Estimates, from a fitted model

For each compound: ML-estimated refractive index; ML-estimated total thermal conductivity [W/(m K)]; ML-estimated band gap [eV]
RbCd$_{0.9}$Cu$_{0.1}$Br$_{3}$, 1.79 0.53 2.86
Ta2Pb2S7, 3.40 1.04 0.95
GdAsGeO$_{5}$, 1.93 2.45 4.45
TePH$_{9}$C$_{3}$SF$_{4}$, 1.68 1.16 3.62
CaZrMn2O7, 2.47 2.88 1.78
Gd2Ti3Nb6O24, 2.34 1.70 3.20
PdMgCl$_{6}$, 2.04 1.80 1.84
CoSb$_{2}$H$_{24}$Se$_{18}$, 2.24 1.12 1.96
HfS$_{3}$O$_{8}$, 1.76 2.16 4.87
Li$_{4}$MnCsCl$_{3}$S$_{2}$, 1.82 1.23 3.83
Li2TeF6, 1.53 1.24 5.76
La$_{3}$CBr$_{5}$, 2.38 1.01 1.01
K0.96Cs0.04I, 1.66 1.96 5.99
Mg$_{2}$Rb$_{2}$Te$_{3}$O$_{12}$, 1.77 2.35 3.34
Zn$_{0.91}$Mg$_{0.032}$Ca$_{0.008}$Mn$_{0.03}$Fe$_{0.04}$Al$_{1.99}$O$_{4}$, 1.77 8.6 5.08
Ga$_{3}$Na$_{3}$Si$_{8}$O$_{22}$, 1.57 2.66 6.74
SrGe$_{2}$Co$_{2}$O$_{8}$, 1.85 2.42 2.37
ZnS0.18Se0.82, 2.44 6.0 2.72
Cs4Mg3ZnF12, 1.47 1.49 9.27
NaEuSi$_{3}$ZnO$_{9}$, 1.66 3.75 3.36
Pd(NF3)2Cl2, 1.60 1.31 2.78
SiNF, 1.68 21.1 6.93
Pb$_{0.516}$Cd$_{0.3383}$Mn$_{0.0597}$Sr$_{0.085}$F$_{2}$, 1.69 0.86 4.99
ScBF$_{4}$, 1.49 3.71 5.99
Cs1.97K0.03PdCl6, 1.90 0.82 2.00
CaH4Br2O2 (space group Immm), 1.68 1.50 6.14
F$_{2}$, 1.41 2.33 6.13
ZrBa$_{4}$Si$_{4}$O$_{10}$, 1.91 1.90 3.78
Nd$_{2}$BeO$_{4}$, 2.07 2.75 5.13
Ge$_{0.72}$Sn$_{0.28}$O$_{2}$, 1.95 28.1 4.20
Ce$_{4}$Rb$_{3}$Cl$_{3}$O$_{18}$, 1.69 1.92 3.27
Na$_{0.9}$Li$_{0.1}$F, 1.33 7.6 10.90